Properties predicted by machine learning

* TiSiOF6 in P-1: ML-r²SCAN+rVV10 energy of cohesion 5.48 eV per atom
* LiFeHO in Pm: ML-r²SCAN+rVV10 energy of cohesion 3.95 eV per atom
* sodium silver zinc selenide (NaAgZnSe2) in C2/c: ML-r²SCAN+rVV10 energy of cohesion 3.00 eV per atom
* Ag-Lu-Ga compound AgLu2Ga5 in Immm: ML-r²SCAN energy of cohesion 3.60 eV per atom